Properties predicted by machine learning for materials that may not exist.

At the ML-r2SCAN+rVV10 level, the Cd (0001)/WSi-terminated W5Si3 (110) (W5Si3 structure) interface (remark: this method failed a lab check) shows an interfacial cleavage energy of 2.27 J m⁻².

At the ML-r²SCAN level, La3Co18CuSi8Ge3 (P1) shows a modulus of elasticity in shear of 82 GPa.

According to ML-r²SCAN, the (331) surface of TaGa (Fd-3m) has a WF of 4.41 eV.

At the ML-r²SCAN level, SrLaIn3O7 (Cmm2) shows a mh* of 1.85 m0.

At the ML-r2SCAN+rVV10 level, Hg2MgTe3 (Cmc2_1) (absolute temperature 300 K) shows a lattice thermal conductivity κl in the absence of isotopic disorder of 0.48 W/(m·K).

At the ML-r2SCAN+rVV10 level, KAgSc2Cl8 (Cmm2) shows a mh* of 4.1 m0.

According to an ML model of the study of adsorption in HSE06 (starting from r2SCAN's structures), Rh2TiB2(103) surface (I4/mmm) has an OH adsorption energy (HSE06) of -1.45 eV.

At the ML-r2SCAN+rVV10 level, K2O3 (Pnma) shows an isotropic average of the lattice thermal conductivity tensor at 300 K without isotopic disorder (phonon Boltzmann equation, r2SCAN meta-GGA) of 1.39 W/(m·K).

According to ML-r²SCAN, BaCa3F8 (Pm-3m) (absolute temperature 300 K) has a lattice thermal conductivity κl in the absence of isotopic disorder of 3.5 W/(m·K).

According to ML-r²SCAN, a film of Mo3Sr on a-Al2O3, with 7 interfacial O atoms per nm² (remark: a learned potential made the glass) has an ideal work of separation with unrelaxed surfaces of 2.15 J m⁻².

According to ML-r2SCAN, quasi-harmonic to first order, Hf2PbN (P6_3/mmc) has a r2SCAN-calculated average linear thermal expansivity at T = 300 K of 9.3 ppm/°C.

According to ML-r2SCAN+rVV10, Fr2AgSbCl6 (Fm-3m) has a mh* of 0.43 m0.